At the ML-r²SCAN level, NaMgAs (sodium magnesium arsenide) [#186] shows a bulk modulus of 39.0 GPa. At the ML-r2SCAN+rVV10 level, Ba4GeAgZn2 [#187] shows a bulk modulus of 17.2 GPa. According to ML-r²SCAN, ordered Mg2.25Zn0.75Ga [#47] has a bulk modulus of 52 GPa. According to ML-r²SCAN, BaPd4Si3 (barium palladium silicide) [#11] has a bulk modulus of 100 GPa. At the ML-r²SCAN level, ordered InSe0.25S0.75 [#6] shows a bulk modulus of 24.4 GPa. At the ML-r²SCAN level, La2Bi2TeSeO4 [#107] shows a bulk modulus of 65 GPa. At the ML-r²SCAN level, the Hf-Os-Ga compound Hf4Os5Ga [#123] shows a bulk modulus of 240 GPa. At the ML-r2SCAN+rVV10 level, Na2Li2Ca2Al4Te9Se [#1] shows a bulk modulus of 29.1 GPa.